According to ML-r²SCAN, Tl2Li8Nb [No. 8] has a ħω_p of 2.75 eV.
At the ML-r2SCAN+rVV10 level, Cd3TeO5 [No. 71] shows a ħω_p of 1.55 eV.
According to ML-r2SCAN, from the Fermi surface, Ag3Zr [No. 59] has a mean free-carrier plasma frequency ω_pl of 3.75 eV.
At the ML-r²SCAN level, Al4Sr5 [No. 139] shows a ħω_p of 2.12 eV.